Q: What does ML-DFT-r2SCAN give for AsTeS in P-1?
A: The shear modulus G is 7.1 GPa.

Task: estimate the ML-r2SCAN+rVV10 result for Ra<sub>3</sub>Sr<sub>9</sub>Te<sub>8</sub>O<sub>4</sub> in R3m.
Answer: shear modulus G 22.6 GPa

Task: estimate the ML-DFT-r2SCAN result for Y<sub>4</sub>Te<sub>2</sub>O in P6<sub>3</sub>/mcm.
Answer: shear modulus G 41.2 GPa

Task: estimate the ML-DFT-r2SCAN result for Ca2MnP2 in C2/m.
Answer: shear modulus G 37.2 GPa

Task: estimate the ML-r2SCAN+rVV10 result for Sr<sub>4</sub>Nb<sub>2</sub>O<sub>9</sub> in P6<sub>3</sub>/m.
Answer: shear modulus G 43.4 GPa

Task: estimate the ML-DFT-r2SCAN result for Ti<sub>3</sub>InC<sub>3</sub>N<sub>8</sub> in P-31m.
Answer: shear modulus G 39.2 GPa

Q: What does ML-DFT-r2SCAN give for Hf<sub>3</sub>Mg<sub>5</sub>Zr<sub>3</sub>Sn<sub>2</sub>Au<sub>4</sub> in P4mm?
A: The shear modulus G is 45.7 GPa.

Task: estimate the ML-DFT-r2SCAN result for BaAu<sub>2</sub>Sb<sub>2</sub> in P2<sub>1</sub>/m.
Answer: shear modulus G 21.8 GPa

Task: estimate the ML-DFT-r2SCAN result for Li<sub>3</sub>AlGeW<sub>2</sub>O<sub>11</sub> in P-1.
Answer: shear modulus G 73 GPa

Task: estimate the ML-DFT-r2SCAN result for YPt9Bi2 in P4/mmm.
Answer: shear modulus G 40.5 GPa

Task: estimate the ML-DFT-r2SCAN result for Hf<sub>2</sub>TcO<sub>6</sub> in Pbcn.
Answer: shear modulus G 89 GPa

Task: estimate the ML-DFT-r2SCAN result for pseudo-hollandite RbCr<sub>5</sub>Se<sub>8</sub>.
Answer: shear modulus G 30.9 GPa